Crystal & Method & Remark & Work of separation [J/m²] \\
\hline
MgF2(101) (rutile type) with a W(110) overlayer & ML-r2SCAN+rVV10 & this method failed a lab check & 0.76 \\
BaO(001) (rock salt type) with a Cd(0001) overlayer & ML-r2SCAN+rVV10 & this method failed a lab check & 0.65 \\
CaF2(111) (fluorite type) with a Bi(0001) overlayer & ML-r2SCAN+rVV10 & this method failed a lab check & 0.20 \\
BeO(10−10) (wurtzite type) with a Nb(110) overlayer & ML-r2SCAN+rVV10 & this method failed a lab check & 1.08 \\
NbB(111) (CrB type) with an Au(111) overlayer & ML-r2SCAN+rVV10 & this method failed a lab check & 2.95 \\
Al2O3(01−12) (corundum structure) with a Mg(0001) overlayer & ML-r2SCAN+rVV10 & this method failed a lab check & 0.94 \\
Pd2Si(11−21) (Fe2P type) with a Ni(111) overlayer & ML-r2SCAN+rVV10 & this method failed a lab check & 3.62 \\
CuZn(110) on Y2SiO5(−111) (X2 oxyorthosilicate structure) & ML-r2SCAN+rVV10 & this method failed a lab check & 0.96 \\
Ir(001) on KMgF3(110) (cubic perovskite structure) & ML-r2SCAN+rVV10 & this method failed a lab check & 0.69 \\
MoC(10−11) (tungsten carbide type) with an Ir(111) overlayer & ML-r2SCAN+rVV10 & this method failed a lab check & 4.60 \\
Cd(0001) on Mo2N(001) (anti-anatase structure) & ML-r2SCAN+rVV10 & this method failed a lab check & 1.86 \\
ZnAl2O4(001) (spinel type) with a Pb(001) overlayer & ML-r2SCAN+rVV10 & this method failed a lab check & 0.41 \\
AlN(10−10) (wurtzite type) with a Mg(0001) overlayer & ML-r2SCAN+rVV10 & this method failed a lab check & 1.52 \\
MgO(110) (rock salt type) with a Ce(111) overlayer & ML-r2SCAN+rVV10 & this method failed a lab check & 2.17 \\
AlF3(11−20) (rhombohedral trifluoride type) with a Mg(0001) overlayer & ML-r2SCAN+rVV10 & this method failed a lab check & 0.37 \\
Ta2Si(112) (CuAl2 type) with a Ni(111) overlayer & ML-r2SCAN+rVV10 & this method failed a lab check & 4.57 \\
Pd(111) on NiGe(210) (MnP structure) & ML-r2SCAN+rVV10 & this method failed a lab check & 3.21 \\
KMgF3(110) (cubic perovskite type) with an AgMg(110) overlayer & ML-r2SCAN+rVV10 & this method failed a lab check & 0.68 \\
NiSi2(111) (fluorite type) with a Be(0001) overlayer & ML-r2SCAN+rVV10 & this method failed a lab check & 2.13 \\
PtSi(111) (MnP type) with a Cu3Au(111) overlayer & ML-r2SCAN+rVV10 & this method failed a lab check & 2.63 \\
CaTiO3(100) (orthorhombic perovskite type) with a Mg(0001) overlayer & ML-r2SCAN+rVV10 & this method failed a lab check & 1.10 \\
Mo(110) on GaPO4(01−12) (berlinite structure) & ML-r2SCAN+rVV10 & this method failed a lab check & 1.91 \\
NiSi2(111) (fluorite type) with a NiAl(110) overlayer & ML-r2SCAN+rVV10 & this method failed a lab check & 2.52 \\
Ti-terminated TiB2(0001) (aluminium diboride type) with a TiAl(101) overlayer & ML-r2SCAN+rVV10 & this method failed a lab check & 4.39 \\
Sn-terminated SrSnO3(010) (orthorhombic perovskite type) with a Re(0001) overlayer & ML-r2SCAN+rVV10 & this method failed a lab check & 2.39 \\
Mo-terminated SrMoO3(001) (cubic perovskite type) with an Y(0001) overlayer & ML-r2SCAN+rVV10 & this method failed a lab check & 3.29 \\
HfC(001) (rock salt type) with a Ca(001) overlayer & ML-r2SCAN+rVV10 & this method failed a lab check & 1.38 \\
PbWO4(001) (scheelite type) with a Ru(0001) overlayer & ML-r2SCAN+rVV10 & this method failed a lab check & 1.10 \\
NbSi2(0001) (C40 type) with an Ir(001) overlayer & ML-r2SCAN+rVV10 & this method failed a lab check & 5.79 \\
Ti-terminated Ti2SC(0001) (211 MAX type) with a Cu(111) overlayer & ML-r2SCAN+rVV10 & this method failed a lab check & 4.08 \\
CuPd(110) on TiSi(001) (FeB structure) & ML-r2SCAN+rVV10 & this method failed a lab check & 3.63 \\
Fe(110) on B-ended MoB2(0001) (rhombohedral MoB2 structure) & ML-r2SCAN+rVV10 & this method failed a lab check & 4.71 \\